Estimates, from a fitted model

For each compound: ML-estimated average atomic volume [Å³ per atom]; ML-estimated compression modulus [GPa]
MnW3Se6: 20.3 63
Cu0.6Fe2Ni0.4O4 (space group Fd-3m): 10.52 171
Ba2Hf3Ge2S5O2: 21.3 77
Ag7As3S11: 22.0 40.7
Sr3Mn3PBr15: 30.8 22.3
Cu4BrClO6: 14.84 47.3
SrY10Cd2Si8: 23.5 75
VSi3SeH8O5F: 11.91 24.2